Machine-learning estimates for known or invented materials (not calculations).

ML-r²SCAN+rVV10 run on orthorhombic ordered Ba0.2Sr0.8S in Immm, no. 71 finished: CBM effective mass = 0.45 mₑ